PbSe (space group #225), Sb(Se) center / ML-r²SCAN+rVV10 with HSE06 band edges (remark: further charges may be stable) / ε(0/-1) − E_v 0.00 eV